ML-r²SCAN predicts that Pa6As2PSe3 (C2/m) has an unscreened plasma frequency of 2.18 eV.
ML-r²SCAN+rVV10 with HSE06 band edges predicts that P63/m Si3N4(10-10) on Amm2 RbNbO3(010), fit 2 has a VBO (Si3N4 relative to RbNbO3) of 1.82 eV.
ML-r²SCAN+rVV10 predicts that amorphous Pt81Ta19 oxide (remark: a learned potential made the glass) has a Young modulus of 79 GPa.
ML-r²SCAN+rVV10 with HSE06 band edges predicts that the CaAg(010)/Bi2Se3O10(110) interface (remark: this method failed a lab check) has an electron injection barrier of 0.74 eV.
ML-r²SCAN+U gives the (01-12) rhombohedral GaAlF6 surface (R-3) an ionization potential of 10.23 eV.
ML-r²SCAN gives a neutral vacancy on the oxygen sublattice (V_O) in cubic strontium pyrosulfate (SrS2O7) (Pa-3) (O-rich) an E_form of 2.27 eV.
ML-r²SCAN gives the (102) tetragonal Ca2LaCu6Ni3 surface (P-4m2) a surface energy per unit area of 1.23 J/m2.
ML-r²SCAN predicts that amorphous silicon aluminum yttrium oxynitride (Si0.46Al0.37Y0.17O1.174N0.371) (remark: a learned potential made the glass) has an energy of formation (E_form) of -2.64 eV atom⁻¹.
an ML model of a learned potential gives a-Se-As (30 at.% As, balance Se) a density of 4.22 g/cc.
ML-r²SCAN gives orthorhombic Ba3ScN3 (Pnma) a hole mass of 2.64 m0.
ML-r²SCAN predicts that Dy4Si2Ir2Pd3 (P-62m) has a ΔHf of -1.01 eV atom⁻¹.
ML-HSE06 with spin–orbit coupling predicts that In0.5625Al0.0625Ga0.375As/In0.5Al0.5P0.5Sb0.5 on a (001) InAs0.1875P0.8125 substrate (remark: this method failed a lab check) has a VBO (In0.5625Al0.0625Ga0.375As relative to In0.5Al0.5P0.5Sb0.5) of -0.12 eV.
ML-r²SCAN+rVV10 with HSE06 band edges gives In(101) on BN(110) (zinc blende structure) an electron injection barrier of 2.06 eV.
ML-r²SCAN+rVV10 gives a-Te0.63Se0.2Ge0.1Sb0.07 (remark: a learned potential made the glass) a density of 5.38 g/cc.
ML-HSE predicts that hexagonal Sr3V2O3S4 (P63) has an estimated energy gap of 1.66 eV.
ML-r²SCAN predicts that crystalline W3AuN4 in contact with a-ZrO2, with 4.5 O/nm² at the interface (remark: a learned potential made the glass) has an unrelaxed work of adhesion of 3.94 J/m2.
ML-r²SCAN+rVV10 predicts that HoMg(110)/Rh(111) (remark: this method failed a lab check) has an ideal work of separation (W_sep) of 4.37 J/m2.
ML-r²SCAN gives hexagonal YCo2Si (P63/mmc) an unscreened plasma frequency of 3.43 eV.
ML-r²SCAN gives a dilute Mo solute in hexagonal zirconium (Zr) (P63/mmc) an enthalpy of solution from the pure element of 1.24 eV.
ML-r²SCAN gives ScRe in contact with a-Al2O3, with 4.5 O/nm² at the interface (remark: a learned potential made the glass) an unrelaxed work of adhesion of 3.35 J/m2.
ML-r²SCAN gives Pd on GaSb(110) an interfacial energy γ of -2.21 J/m2.
ML-r²SCAN+rVV10 predicts that monoclinic Rb6EuI4Br4 (P2) (300 K) has a phonon thermal conductivity of the isotopically pure crystal of 0.50 W m⁻¹ K⁻¹.
ML-r²SCAN gives a film of Fe3Si on In2AsP(001) an interfacial energy γ of 1.71 J/m2.
ML-r²SCAN gives a dilute Cr solute in body-centered cubic barium metal an enthalpy of solution from the pure element of 1.25 eV.
ML-r²SCAN gives tetragonal Ca4Mn3Al2Co7Ni6 (I-4) a ΔHf of -0.11 eV atom⁻¹.
an ML model of the study of adsorption in HSE06 (starting from r²SCAN's structures) gives the (11-20) rhombohedral ScZrGeTe surface (R3m) a ΔE_F* (HSE06) of -2.37 eV.
ML-r²SCAN+rVV10 predicts that W5Si3(110)/InGaO3(0001) (remark: this method failed a lab check) has an ideal work of separation (W_sep) of 2.30 J/m2.
ML-r²SCAN+rVV10 predicts that tetragonal FrRbH2F4 (I422) has a hole mass of 6.9 m0.
ML-r²SCANh gives tetragonal La2Ti2O5S2 (I4/mmm) (remark: without LO-TO splitting) a highest-frequency Γ mode without LO–TO splitting of 891 cm⁻¹.
ML-r²SCAN predicts that orthorhombic Li4Ca(BO3)2 (Pnnm) has a low-frequency dielectric constant of 7.5.
ML-r²SCAN predicts that a film of Sc3Si5 on ZnO(0001) has an interfacial energy γ of -4.64 J/m2.
ML-r²SCAN predicts that the (21-30) hexagonal Ca2Mn2Pd2Pt2Au7 surface (P-6m2) has an E_vac − EF of 4.25 eV.